Estimated by a model fitted to DFT

ML-estimated r2SCAN+rVV10 predicts that the Ir(100) [Fm-3m]/Y3Ge4(001) [Cmcm] interface has an interfacial work of separation of 4.3 J/m^2.

ML-estimated r2SCAN+rVV10 predicts that the BaNbO3(100) [Pm-3m]/CaAg(001) [Cmcm] interface has an interfacial work of separation of 1.58 J/m^2.

ML-estimated r2SCAN+rVV10 gives Sb(0001) on top of B-terminated MoB2(0001) (remark: this method has passed no lab check, and failed one on pairs that react) an interfacial work of separation of 0.82 J/m^2.

ML-estimated r2SCAN+rVV10 gives the HfB2(10-11) [P6/mmm]/Ag3Sn(001) [Pmmn] interface an interfacial work of separation of 2.11 J/m^2.

ML-estimated r2SCAN+rVV10 predicts that P4/mmm BaNb4O6(001) on Fm-3m Tl2PtCl6(100) (remark: this method failed a lab check: work of separation) has an interfacial work of separation of 0.71 J/m^2.

ML-estimated r2SCAN+rVV10 predicts that the Cu3Sn(100) [Pmmn]/MoS2(0001) [R3m] interface (remark: this method failed a lab check: work of separation) has an interfacial work of separation of 0.45 J/m^2.

ML-estimated r2SCAN+rVV10 predicts that P-4m2 InGaP2(100) [zincblende (110)] on P41212 SiO2(100) has an interfacial work of separation of 1.66 J/m^2.

ML-estimated r2SCAN+rVV10 predicts that the Tb(10-11) [P63/mmc]/Nb5B6(010) [Cmmm] interface has an interfacial work of separation of 3.55 J/m^2.

ML-estimated r2SCAN+rVV10 gives the TiRe(100) [Pm-3m]/Zr3GeO8(001) [I-42m] interface (remark: this method failed a lab check: work of separation) an interfacial work of separation of 2.87 J/m^2.

ML-estimated r2SCAN+rVV10 predicts that the Zr5Si3(10-10) [P63/mcm]/SnO2(100) [P42/mnm] interface (remark: this method failed a lab check: work of separation) has an interfacial work of separation of 5.15 J/m^2.

ML-estimated r2SCAN+rVV10 predicts that Pm-3m TbMg(111) on Fm-3m LiBr(100) (remark: this method failed a lab check: work of separation) has an interfacial work of separation of 0.66 J/m^2.

ML-estimated r2SCAN+rVV10 predicts that the Ti2C(110) [Fd-3m]/V8N(110) [P42/mnm] interface has an interfacial work of separation of 4.46 J/m^2.

ML-estimated r2SCAN+rVV10 gives P-62m TaN(10-11) on C2/m Ni3Sn4(100) an interfacial work of separation of 2.64 J/m^2.

ML-estimated r2SCAN+rVV10 predicts that Fm-3m YN(100) on P42/mnm RuIn3(101) has an interfacial work of separation of 1.21 J/m^2.

ML-estimated r2SCAN+rVV10 predicts that the IrGe(101) [Pnma]/LaCu2(10-11) [P6/mmm] interface has an interfacial work of separation of 2.84 J/m^2.

ML-estimated r2SCAN+rVV10 gives the Ta6S(100) [C2/c]/NbGa3(112) [I4/mmm] interface an interfacial work of separation of 3.24 J/m^2.

ML-estimated r2SCAN+rVV10 gives I4/mcm Ni2B(101) on Im-3m Ta(111) an interfacial work of separation of 5.13 J/m^2.

ML-estimated r2SCAN+rVV10 predicts that P-3m1 Ta2C(01-11) on P4/nmm PbBrF(001) (remark: this method failed a lab check: work of separation) has an interfacial work of separation of 0.97 J/m^2.

ML-estimated r2SCAN+rVV10 gives Cu(001) on CdF2(111) (fluorite structure) (remark: this method failed a lab check: a work of adhesion's change between two substrates) an interfacial work of separation of 0.85 J/m^2.

ML-estimated r2SCAN+rVV10 gives the NbTe2(20-1) [C2/m]/ZrH2(101) [I4/mmm] interface an interfacial work of separation of 0.93 J/m^2.

ML-estimated r2SCAN+rVV10 predicts that the LiCl(100) [Fm-3m]/Ba2ZnO3(001) [C2/c] interface has an interfacial work of separation of 0.64 J/m^2.

ML-estimated r2SCAN+rVV10 predicts that the TmAu(100) [Pm-3m]/BaZrO3(110) [Pm-3m] interface (remark: this method failed a lab check: work of separation) has an interfacial work of separation of 1.87 J/m^2.

ML-estimated r2SCAN+rVV10 gives the Ir3Ge7(110) [Im-3m]/TaS2(0001) [P63/mmc] interface an interfacial work of separation of 1.13 J/m^2.

ML-estimated r2SCAN+rVV10 gives Fm-3m Al(110) on P63/mmc Pt2Si3(0001) an interfacial work of separation of 2.64 J/m^2.

ML-estimated r2SCAN+rVV10 gives the In(101) [I4/mmm]/RbSmS2(10-14) [R-3m] interface (remark: this method failed a lab check: work of separation) an interfacial work of separation of 0.59 J/m^2.

ML-estimated r2SCAN+rVV10 gives the MoP(10-10) [P-6m2]/HfO2(010) [Pbca] interface (remark: this method failed a lab check: work of separation) an interfacial work of separation of 1.47 J/m^2.

ML-estimated r2SCAN+rVV10 gives Fm-3m Rh(110) on Pm-3m ScPt(111) an interfacial work of separation of 4.34 J/m^2.

ML-estimated r2SCAN+rVV10 gives P63/mmc Zr2InN(10-10) on I41/a CaZnF4(112) (remark: this method failed a lab check: work of separation) an interfacial work of separation of 1.12 J/m^2.

ML-estimated r2SCAN+rVV10 predicts that the Na(110) [Im-3m]/NbRu(111) [P4/mmm] interface has an interfacial work of separation of 1.67 J/m^2.

ML-estimated r2SCAN+rVV10 gives the HfO2(111) [Fm-3m]/InSe(0001) [R3m] interface an interfacial work of separation of 0.25 J/m^2.

ML-estimated r2SCAN+rVV10 predicts that the PtIn2(111) [Fm-3m]/Nb2B3(010) [Cmcm] interface has an interfacial work of separation of 2.67 J/m^2.

ML-estimated r2SCAN+rVV10 predicts that the Rb2TeCl6(100) [Fm-3m]/Y3TaO7(010) [C2221] interface has an interfacial work of separation of 0.7 J/m^2.